# ML estimates for known or invented materials (not simulated directly)

Formula  Symmetry  Functional  Remark  Result
AlN/In$_x$Al$_{1-x}$N (x = 0.375) heterostructure, strained to In$_{0.125}$Ga$_{0.875}$N (0001)  -  ML-HSE06+SOC  this method failed a lab check  conduction band offset ΔE$_c$ (positive if lower in AlN) -1.57 eV
Mg$_{12}$Rb$_{10}$K$_3$H$_{37}$  No. 11  ML-HSE06  -  ε$_{inf}$ 3.08
Cs$_2$PbCl$_6$(100) (Fm$\bar{3}$m)/TiS$_3$(001) (P2$_1$/m) interface, coincidence cell 3  -  ML-r²SCAN+rVV10 with HSE06 band edges  -  valence band offset ΔE$_v$ (positive if lower in TiS$_3$) -1.07 eV
ScCoIn2  Cmcm  ML-r²SCAN  -  bulk modulus B 87 GPa
ordered Mg$_{0.5}$Cd$_{0.5}$In$_2$Sn$_2$O$_6$  No. 33  ML-HSEsol  -  ε$_{inf}$ 4.83
(100)-oriented Sm$_2$Nd$_4$O$_9$ surface  No. 12  ML-r²SCAN  4f levels left out  ionization potential (IP) 4.50 eV
Lu$_3$Hf in contact with a-HfO$_2$  -  ML-r²SCAN  a learned potential made the glass  unrelaxed work of separation 4.14 J/m2
Cu$_3$Au(111) on Nb$_2$O$_5$(111)  -  ML-r²SCAN+rVV10  this method failed a lab check  ideal work of separation (W$_{sep}$) 0.80 J/m2